Ba3SrTi4O12 (I4mm), Nb on Ti's site by an ML model of the study of a defect (r2SCAN, against HSE06's band edges) (remark: further charges may be stable) => defect formation energy E_f (EF at midgap, most favorable chemical potentials) -0.80 eV